These notes report only estimates from a machine-learned model of what the named methods would give, not calculations or measurements. Some random noise has been added.

Within estimated HSE06, the defect-defect binding energy for GaSb in which the V_Sb defect has captured one Pt atom in an interstitial position (remark: all defects neutral) comes to about 2.9 eV.
Note on the nearest-neighbour configuration of P occupying one Si site and a substitutional Ba atom in Si (remark: all defects neutral): pairwise binding energy with estimated HSE06 is 1.96 eV.
Turning to substitutional Cl immediately neighbouring a substitutional Ge atom in Si (Fd-3m), the estimated HSE06 pairing energy (isolated neutral defects minus neutral pair, positive if bound) amounts to 0.6 eV.
As for substitutional Mg on the Si site at the boundary between SiGe(001) and a film of VPd3 (remark: an idealized interface), the segregation energy per atom (most stable interface position minus a position inside the semiconductor) with estimated r2SCAN comes out at -2.7 eV.
Estimated r2SCAN+rVV10 | the Cu(111)-on-Ru-ended RuSi(111) (caesium chloride structure) interface carrying 6.8e14 B atoms per square centimetre (remark: this method has passed no lab check, and failed one on pairs that react) | separation energy per unit area (after relaxation, impurity kept on the side that minimizes the energy) | 3.38 J/m2
Method: estimated r2SCAN+rVV10; property: relaxed separation work (lower of the values for leaving the impurity on the film or on the substrate); structure: tetragonal zirconia-type ZrO2(101) coated with Mo(110), with O at a coverage of 0.20 ML at the boundary (remark: this method failed a lab check: a work of adhesion's change between two substrates); value: 1.8 J/m².
The table lists the estimated r2SCAN+rVV10 work of separation (relaxed, with the impurity staying on whichever surface gives the lower energy) for Ti-ended Mn5Si3-type Ti5Si3(0001) covered first with an amount of Cl equivalent to 1/4 ML and then with Ag(111) (remark: this method has passed no lab check, and failed one on pairs that react) as about 0.68 J/m².
